Estimates, from a fitted model

ML-estimated work function [eV]
aluminum chromium indium phosphide Al0.4Cr0.6InP2: 4.71
zinc tin nitride Zn1.2Sn0.8N2: 4.51
Rb4Te2IrI12Br3: 5.03
silver antimonide AgSb (space group P63/mmc): 4.57
TiB6: 5.19
iron antimonide FeSb: 4.66
Li0.1Na0.9SbO2: 4.62
As0.09P0.91: 4.60
lanthanum sulfide LaS3: 4.75
GaMgZnSiN: 4.19
BaCSNF: 4.34
ruthenium carbide RuC (space group Fm-3m): 4.96
K2SI6: 4.94
Eu3RuBr7: 4.23
InGe0.19Si0.81Te3: 4.98
AlGeSe: 4.97